Estimates, from a fitted model

Columns: ML-estimated highest phonon frequency [cm-1]; ML-estimated enthalpy of formation from the elements [eV/atom]
BaHFeCl₃ = 915 -1.70
Sm₂RuMnO₆ = 636 -2.69
BaKCClO₃ = 1453 -2.41
Er₂In₄O₉ (Pbam, orthorhombic) = 658 -2.61
Co₄Sb₂W₂O₁₅ = 883 -1.72
Cs₂ReI₆ (Pc, monoclinic) = 190 -0.87
Cs₃TaTe₈ = 215 -0.70
K₁.₆Rb₀.₄WCl₆ = 360 -1.63
SrP₂CdO₇ = 1181 -2.65
DyIO₄ = 768 -1.92
NaNiC₂ = 1788 0.14
LiTi₂N₃ = 740 -1.51
AsHNi₂O₅ = 2037 -1.37
Ca₂ZrSi₄O₁₂ (P2₁/m, monoclinic) = 1108 -3.37
CeBi₁₂Os₄ = 188 -0.02
Co0.94Ru0.06NiP (Pnma) = 441 -0.55
Zr₅Mg₃Si = 369 -0.35
BiAs = 152 -0.04
SrSm₂O₄ = 577 -3.58
KCeTe₂ = 153 -1.66
C₇Cs₀.₆₄H₃N₂O₆Rb₀.₃₆ (C2/c, monoclinic) = 3190 -0.63
NbPdO2 (R-3m) = 699 -1.95
ZrCdO₃ = 653 -2.81
Te₂MoF₁₂ = 761 -2.19